Surrogate-model predictions

Crystal & Space group & Case & Functional & Association energy ((Nb$_\text{Ga}$–W$_\text{Ga}$)[2+] from Nb$_\text{Ga}$[2+] + W$_\text{Ga}$[+] + e⁻, > 0 is attractive) [eV] \\
\hline
IGZO & No. 10 & niobium–tungsten defect pair (NbGa–WGa), ordered alloy structure & estimated HSE & -0.25 \\